| Compound | Symmetry | Theory | Colour CIELAB (L*) |
|---|---|---|---|
| Ba3IrSb4 | I4/mcm | ML-r²SCAN+rVV10 | 69.3 |
| La3Au2Ga9 | Immm | ML-r²SCAN | 82.3 |
| V3Rh2IrIn3 | P-62m | ML-r²SCAN | 79.8 |
| Ti4Fe3Cu2Pd27 | R-3 | ML-r²SCAN | 84.4 |
| Cu2Ga17 | R-3m | ML-r²SCAN | 95.0 |
| Sc4ZnFeIr3Pd | #119 | ML-r²SCAN | 76.1 |
| Ca6Sn13Te20 | #123 | ML-r²SCAN+rVV10 | 78.7 |
| Ti6MnSiC5 | #63 | ML-r²SCAN | 75.8 |
| Ca7Ir2Cu2 | #44 | ML-r²SCAN | 76.8 |
| TbSnBi2Pd | I4/mmm | ML-r²SCAN | 83.4 |
| Sc3Ir2Au | Fm-3m | ML-r²SCAN | 73.5 |
| Zr5ZnAl4 | #123 | ML-r²SCAN | 75.2 |
| Ho4IrAl | #216 | ML-r²SCAN | 76.3 |
| Y6Nb7Al3Zn3C5 | #121 | ML-r²SCAN | 76.4 |
| Nb3VCo2 | #229 | ML-r²SCAN | 81.8 |
| Sc6GeSn2 | P-62m | ML-r²SCAN | 74.2 |
| Ba2LaPd6Pb3 | R3m | ML-r²SCAN | 72.9 |
| HfZrY6 | #25 | ML-r²SCAN | 79.1 |
| Ba2CaZn4Sn3 | P-4m2 | ML-r²SCAN | 77.8 |
| PtInSn | #127 | ML-r²SCAN | 78.7 |
| TaTi4Ga2Si2W | #8 | ML-r²SCAN | 77.1 |
| Ba3La6InN5F2 | #194 | ML-r²SCAN+rVV10 | 58.4 |
| BaTiTe2Se2 | I4mm | ML-r²SCAN+rVV10 | 65.8 |
| ZrSc4Fe5 | #123 | ML-r²SCAN | 73.1 |
| HfNi4TePd7 | #123 | ML-r²SCAN | 80.1 |
| Sr2Mg3Ti4 | #64 | ML-r²SCAN | 81.5 |
| Zr4RhCo | I422 | ML-r²SCAN | 80.7 |
| Y2AuAl | P21/m | ML-r²SCAN | 78.7 |
| Ta3IrN3 | R-3 | ML-r²SCAN | 76.8 |
| HfNi2Ag | #139 | ML-r²SCAN | 78.0 |
| Sr2MgPd3Te4 | #115 | ML-r²SCAN | 58.4 |
| Cr2Mn2Ru2GeSi | #115 | ML-r²SCAN | 77.1 |